# Values estimated by a neural network (not first-principles results)

[ML-r²SCAN] Nb2CrB2 in P4/mbm: unsigned degree of spin polarisation at E_F = 0.2 %
[ML-r2SCAN+rVV10] Ti2CrNiSi2 in P-1: unsigned degree of spin polarisation at E_F = 0.1 %
[ML-r2SCAN+rVV10] Mn2CoSbS6 in Cc: unsigned degree of spin polarisation at E_F = 81.3 %
[ML-r²SCAN] ReFe15Pt40 in P1: unsigned degree of spin polarisation at E_F = 34.1 %
[ML-r²SCAN] Tc2Mn3Si in I4_1/amd: unsigned degree of spin polarisation at E_F = 0.3 %
[ML-r²SCAN] NiPd2Ca in P4/mmm: unsigned degree of spin polarisation at E_F = 33.5 %
[ML-r²SCAN] Sr2Ca4Co6I3 in P-6m2: unsigned degree of spin polarisation at E_F = 7.5 %
[ML-r²SCAN] AgMn2Cr2VS8 in Imm2: unsigned degree of spin polarisation at E_F = 100.0 %
[ML-r²SCAN] MnCoMg2 in Cmcm: unsigned degree of spin polarisation at E_F = 2.4 %
[ML-r²SCAN] Ni3In2Rh3O12 in R3: unsigned degree of spin polarisation at E_F = 99.4 %
[ML-r²SCAN] Sr4MnB10 in P6/mmm: unsigned degree of spin polarisation at E_F = 1.2 %
[ML-r²SCAN] AuMn2Cr2ScS8 in Imm2: unsigned degree of spin polarisation at E_F = 99.6 %